ML-r2SCAN+rVV10 predicts that amorphous Si80Y20 oxide (remark: a learned potential made the glass) has a mean number of nearest neighbours around a cation of 4.4. ML-r2SCAN+rVV10 predicts that a-Si0.66La0.28Sr0.06O1.8 (remark: a learned potential made the glass) has a mean number of nearest neighbours around a cation of 5.0. ML-r2SCAN+rVV10 predicts that amorphous In44Ge26Zn20Te10 oxide (remark: a learned potential made the glass) has a mean number of nearest neighbours around a cation of 5.0. ML-r2SCAN+rVV10 predicts that amorphous Si76Co24 oxynitride with 22% N (remark: a learned potential made the glass) has a mean number of nearest neighbours around a cation of 4.1.